ML-r2SCAN gives Al13 Ca7 K1 (Pmm2) an electron-phonon resistivity at 300 K of 41 μΩ·cm.
ML-PBEsol predicts that V1 Zn3 (Imm2) has an electron-phonon resistivity at 300 K of 46 μΩ·cm.
ML-r2SCAN gives Al1 Ir2 Mn1 (P4/mmm) an electron-phonon resistivity at 300 K of 18 μΩ·cm.
ML-PBEsol predicts that Ba2 Ge1 In3 (Pmm2) has an electron-phonon resistivity at 300 K of 83 μΩ·cm.
ML-PBEsol predicts that Sc6 Zn5 (Immm) has an electron-phonon resistivity at 300 K of 57 μΩ·cm.
ML-r2SCAN predicts that Al23 Ga1 Pd22 (P-31m) has an electron-phonon resistivity at 300 K of 11 μΩ·cm.
ML-r2SCAN gives Sr3Be3Si3PtC (P-6m2) an electron-phonon resistivity at 300 K of 34 μΩ·cm.
ML-r2SCAN predicts that Ni1 Ru3 Ti4 (P1) has an electron-phonon resistivity at 300 K of 28 μΩ·cm.